lithium tantalum oxide LiTaO3 (space group P-3c1, #165), (0001) surface plane, from the bulk band edges; ML-DFT-HSE06; electron affinity: 1.88 eV